* triclinic Ni$_2$FeSn$_3$(PO$_4$)$_6$ (P1, triclinic): ML-HSE06 hybrid DFT predicted bandgap 1.75 eV